# Approximate values from a learned model for materials that may not exist (not first-principles results)

Formula	Space group	Functional	Bulk modulus B$_{0}$ [GPa]
Ni$_{3}$(SbH)$_{9}$·H$_{2}$Sb	No. 146	ML-r2SCAN+U+rVV10	30
CrLa$_{3}$	No. 62	ML-r2SCAN+rVV10	29
Y3Mn4Ge4	Cm	ML-GGA-PBEsol	103
Cd$_{3}$CrGe$_{3}$SeO$_{14}$	No. 1	ML-r²SCAN	108
Mo$_{7}$CeCa$_{23}$PoO$_{48}$	No. 2	ML-r²SCAN	125
Bi$_{2}$Mg$_{3}$	No. 122	ML-r²SCAN	35
Sn$_{3}$Zn$_{9}$Sm$_{12}$Ba$_{8}$	No. 156	ML-r²SCAN	33
La3FeSn	P4mm	ML-r²SCAN	46
HfPd5Sn	P4/mmm	ML-r²SCAN	160
Ba7Sr2	P-31m	ML-r²SCAN	9
Hf$_{4}$OV	No. 14	ML-r²SCAN	138
BiPdZr$_{6}$	No. 200	ML-r²SCAN	110
Sr4La4Zn2Ag3Sn3	Cm	ML-r²SCAN	41
LaGeSe$_{2}$S	No. 163	ML-r²SCAN	19
Ru$_{2}$BiO$_{5}$	No. 62	ML-r2SCAN+rVV10	140
ScPt9Sb2	P4/mmm	ML-r²SCAN	208